an InGaSb (12.5% In)/In$_{0.5}$Al$_{0.5}$As$_{0.875}$Sb$_{0.125}$ heterostructure grown on GaAs(110) was studied in ML-HSE06+SOC (remark: this method failed a lab check), where its electron barrier from the first layer into the second equals 0.08 eV.
a GaAsP (6.25% P)/GaAs heterostructure grown on AlP$_{0.75}$Sb$_{0.25}$(001) was studied in ML-HSE06+SOC (remark: this method failed a lab check), where its electron barrier from the first layer into the second equals -0.03 eV.
In0.0625Al0.9375N/Al0.125Ga0.875N on AlN(0001) was studied in ML-HSE06+SOC (remark: this method failed a lab check), where its electron barrier from the first layer into the second equals -0.83 eV.
an AlP/InAlAs (12.5% In) heterostructure grown on GaAs(110) was studied in ML-HSE06+SOC (remark: this method failed a lab check), where its electron barrier from the first layer into the second equals 0.30 eV.
Within ML-HSE06+SOC, an AlAsP (81.25% P)/InAlP (12.5% In) heterostructure grown on GaAs(001) (remark: this method failed a lab check) is found to have an electron barrier from the first layer into the second of 0.05 eV.
an AlAsP (87.5% P)/AlGaP (50% Al) heterostructure grown on GaAs(001) was studied in ML-HSE06+SOC (remark: this method failed a lab check), where its electron barrier from the first layer into the second equals 0.17 eV.
a Zn$_{0.5}$Mg$_{0.5}$S$_{0.625}$Se$_{0.375}$/InAlAs (25% In) heterostructure grown on InP(001) was studied in ML-HSE06+SOC (remark: this method failed a lab check), where its electron barrier from the first layer into the second equals 0.07 eV.
Within ML-HSE06+SOC, an Al$_{0.125}$Ga$_{0.875}$P$_{0.6875}$Sb$_{0.3125}$/InGaP (25% In) heterostructure grown on GaAs(001) (remark: this method failed a lab check) is found to have an electron barrier from the first layer into the second of -0.07 eV.
Al0.6875Ga0.3125N/In0.1875Al0.8125N on GaN(0001) was studied in ML-HSE06+SOC (remark: this method failed a lab check), where its electron barrier from the first layer into the second equals -0.53 eV.
a SiGe (96.875% Ge)/SiGe (50% Ge) heterostructure grown on Si(001) was studied in ML-HSE06+SOC (remark: this method failed a lab check), where its electron barrier from the first layer into the second equals -0.20 eV.
an AlGaN (75% Al)/InAlN (18.75% In) heterostructure grown on GaN(0001) was studied in ML-HSE06+SOC (remark: this method failed a lab check), where its electron barrier from the first layer into the second equals -0.63 eV.
an AlGaN (37.5% Al)/In$_{0.25}$Al$_{0.625}$Ga$_{0.125}$N heterostructure grown on GaN(0001) was studied in ML-HSE06+SOC (remark: this method failed a lab check), where its electron barrier from the first layer into the second equals -0.45 eV.
Within ML-HSE06+SOC, a ZnCdSe (50% Zn)/Al$_{0.625}$Ga$_{0.375}$As$_{0.5}$Sb$_{0.5}$ heterostructure grown on ZnS(001) (remark: this method failed a lab check) is found to have an electron barrier from the first layer into the second of 0.29 eV.
Within ML-HSE06+SOC, MgS/In0.1875Ga0.8125As0.8125P0.1875 on GaAs(001) (remark: this method failed a lab check) is found to have an electron barrier from the first layer into the second of -0.65 eV.
a Ge/ZnCdS (43.75% Zn) heterostructure grown on GaAs(001) was studied in ML-HSE06+SOC (remark: this method failed a lab check), where its electron barrier from the first layer into the second equals -0.25 eV.
a GaAsP (6.25% P)/AlGaAs (25% Al) heterostructure grown on In$_{0.375}$Al$_{0.625}$As(001) was studied in ML-HSE06+SOC (remark: this method failed a lab check), where its electron barrier from the first layer into the second equals 0.17 eV.
Within ML-HSE06+SOC, a CdMgS (31.25% Cd)/ZnSSe (81.25% Se) heterostructure grown on GaAs(110) (remark: this method failed a lab check) is found to have an electron barrier from the first layer into the second of -0.10 eV.
Within ML-HSE06+SOC, a SiGe (3.125% Ge)/Si heterostructure grown on Si$_{0.5}$Ge$_{0.5}$(001) (remark: this method failed a lab check) is found to have an electron barrier from the first layer into the second of -0.02 eV.
a MgSTe (75% Te)/ZnTe heterostructure grown on GaAs$_{0.375}$Sb$_{0.625}$(001) was studied in ML-HSE06+SOC (remark: this method failed a lab check), where its electron barrier from the first layer into the second equals 0.11 eV.
an AlGaP (81.25% Al)/Al$_{0.125}$Ga$_{0.875}$As$_{0.1875}$Sb$_{0.8125}$ heterostructure grown on GaAs(110) was studied in ML-HSE06+SOC (remark: this method failed a lab check), where its electron barrier from the first layer into the second equals 0.09 eV.
a ZnMgS (18.75% Zn)/SiGe (56.25% Ge) heterostructure grown on InP(110) was studied in ML-HSE06+SOC (remark: this method failed a lab check), where its electron barrier from the first layer into the second equals -0.60 eV.
an InAs/In$_{0.375}$Ga$_{0.625}$As$_{0.9375}$P$_{0.0625}$ heterostructure grown on InP(001) was studied in ML-HSE06+SOC (remark: this method failed a lab check), where its electron barrier from the first layer into the second equals 0.21 eV.
Within ML-HSE06+SOC, MgS0.8125Te0.1875/MgS on InP(001) (remark: this method failed a lab check) is found to have an electron barrier from the first layer into the second of 0.02 eV.
an AlGaAs (18.75% Al)/Zn$_{0.8125}$Cd$_{0.1875}$S$_{0.5625}$Te$_{0.4375}$ heterostructure grown on In$_{0.5625}$Ga$_{0.4375}$As(110) was studied in ML-HSE06+SOC (remark: this method failed a lab check), where its electron barrier from the first layer into the second equals 0.38 eV.
a Ge/Zn$_{0.875}$Mg$_{0.125}$S$_{0.375}$Se$_{0.625}$ heterostructure grown on GaAs(110) was studied in ML-HSE06+SOC (remark: this method failed a lab check), where its electron barrier from the first layer into the second equals 0.03 eV.
Within ML-HSE06+SOC, GaAs0.5P0.5/InAs on GaAs(110) (remark: this method failed a lab check) is found to have an electron barrier from the first layer into the second of -0.72 eV.
Within ML-HSE06+SOC, Ge/Hg0.6875Mg0.3125S0.9375Se0.0625 on ZnSe(001) (remark: this method failed a lab check) is found to have an electron barrier from the first layer into the second of -0.79 eV.
Within ML-HSE06+SOC, an AlGaAs (37.5% Al)/AlP heterostructure grown on Si$_{0.75}$Ge$_{0.25}$(001) (remark: this method failed a lab check) is found to have an electron barrier from the first layer into the second of -0.57 eV.
Within ML-HSE06+SOC, an In$_{0.625}$Al$_{0.0625}$Ga$_{0.3125}$As/CdSTe (43.75% Te) heterostructure grown on InAs(110) (remark: this method failed a lab check) is found to have an electron barrier from the first layer into the second of 0.54 eV.
Within ML-HSE06+SOC, an AlGaN (43.75% Al)/In$_{0.0625}$Al$_{0.375}$Ga$_{0.5625}$N heterostructure grown on Al$_{0.5}$Ga$_{0.5}$N(0001) (remark: this method failed a lab check) is found to have an electron barrier from the first layer into the second of -0.30 eV.
an In$_{0.125}$Al$_{0.625}$Ga$_{0.25}$As/AlAsP (6.25% P) heterostructure grown on AlAs$_{0.9375}$Sb$_{0.0625}$(001) was studied in ML-HSE06+SOC (remark: this method failed a lab check), where its electron barrier from the first layer into the second equals -0.23 eV.
an AlAsSb (18.75% Sb)/InAlP (37.5% In) heterostructure grown on InP(001) was studied in ML-HSE06+SOC (remark: this method failed a lab check), where its electron barrier from the first layer into the second equals -0.15 eV.